Surrogate-model predictions

1. Na (110)/polar orthorhombic hafnia-structured ZrO2 (110): estimated r²SCAN+rVV10 (remark: this method failed a lab check: a work of adhesion's change between two substrates) work of separation 0.78 J m-2
2. Cu (111)/monoclinic BiVO4 (11-1) junction: estimated r²SCAN+rVV10 (remark: this method failed a lab check: work of separation) work of separation 0.86 J m-2
3. LuMg (110)/Ba2NF (10-14) junction: estimated r²SCAN+rVV10 (remark: this method failed a lab check: work of separation) work of separation 1.12 J m-2
4. Cu3Au (100)/LaCu2 (10-11) junction: estimated r²SCAN+rVV10 work of separation 2.76 J m-2
5. Ccce AuSn4(010) on P-6m2 MoC(10-10): estimated r²SCAN+rVV10 work of separation 2.02 J m-2
6. SiTe2 (01-11)/NbGa3 (001) junction: estimated r²SCAN+rVV10 work of separation 1.62 J m-2
7. ZrSi2 (001)/rhombohedral GeTe (11-20) junction: estimated r²SCAN+rVV10 (remark: this method failed a lab check: work of separation) work of separation 1.2 J m-2
8. Ti3AlC (111)/Na (100) junction: estimated r²SCAN+rVV10 work of separation 1.43 J m-2
9. V (110)/HfSiO4 (100): estimated r²SCAN+rVV10 (remark: this method failed a lab check: a work of adhesion's change between two substrates) work of separation 1.68 J m-2
10. HfB2 (10-11)/SrPd5 (0001) junction: estimated r²SCAN+rVV10 work of separation 4.09 J m-2
11. Pt2Si (101)/Ti (0001) junction: estimated r²SCAN+rVV10 work of separation 4.29 J m-2
12. RuAl (100)/Ti3AlN (111) junction: estimated r²SCAN+rVV10 work of separation 5.9 J m-2
13. WC (10-10)/AlAs (110) junction: estimated r²SCAN+rVV10 (remark: this method failed a lab check: work of separation) work of separation 1.93 J m-2
14. WC (11-20)/HoTe (100) junction: estimated r²SCAN+rVV10 work of separation 2.15 J m-2
15. NiSb2 (010)/Ga2Se3 (010) junction: estimated r²SCAN+rVV10 (remark: this method failed a lab check: work of separation) work of separation 0.94 J m-2
16. Ir2P (100)/PrMg (111) junction: estimated r²SCAN+rVV10 work of separation 4.34 J m-2
17. hexagonal NbN (10-10)/GaP (100) junction: estimated r²SCAN+rVV10 (remark: this method failed a lab check: work of separation) work of separation 1.32 J m-2
18. cubic La (100)/NiSi (011) junction: estimated r²SCAN+rVV10 work of separation 3.11 J m-2
19. NdCd (100)/Na3OCl (100) junction: estimated r²SCAN+rVV10 (remark: this method failed a lab check: work of separation) work of separation 1.8 J m-2
20. A15 W (111)/HfTe2 (0001) junction: estimated r²SCAN+rVV10 work of separation 2.06 J m-2
21. TlAlF4 (001)/Ag2BaSnSe4 (001) junction: estimated r²SCAN+rVV10 work of separation 0.33 J m-2
22. Fm-3m ZrB12(110) on Pm-3n Nb3Ge(100): estimated r²SCAN+rVV10 work of separation 4.46 J m-2
23. ZrRh3 (111)/MnPt (101) junction: estimated r²SCAN+rVV10 work of separation 4.43 J m-2
24. AuZn (110)/RbDyO2 (10-14) junction: estimated r²SCAN+rVV10 (remark: this method failed a lab check: work of separation) work of separation 0.89 J m-2
25. PaIr3 (110)/RbYS2 (10-14) junction: estimated r²SCAN+rVV10 (remark: this method failed a lab check: work of separation) work of separation 1.85 J m-2
26. V2C (111)/monoclinic ZrO2 (11-1) junction: estimated r²SCAN+rVV10 (remark: this method failed a lab check: work of separation) work of separation 2.79 J m-2
27. TiGa3 (101)/hexagonal YSi2 (11-20) junction: estimated r²SCAN+rVV10 work of separation 2.01 J m-2
28. P42/mnm MoO2(100) on Pm-3m TbZn(110): estimated r²SCAN+rVV10 work of separation 3.21 J m-2
29. RbTbS2 (10-11)/SnO2 (100) junction: estimated r²SCAN+rVV10 work of separation 0.53 J m-2
30. Ta5B6 (010)/AlAs (100) junction: estimated r²SCAN+rVV10 (remark: this method failed a lab check: work of separation) work of separation 1.91 J m-2
31. AlP (110)/AgGaS2 (101) junction: estimated r²SCAN+rVV10 work of separation 0.9 J m-2
32. Ti3O (10-10)/PdGa (100) junction: estimated r²SCAN+rVV10 work of separation 3.33 J m-2